Estimates, from a fitted model

Inset: Zn0.12Co2.88O4; ML-estimated modulus of rigidity = 78 gigapascals.

Inset: CeS1.8O0.2; ML-estimated modulus of rigidity = 35.9 gigapascals.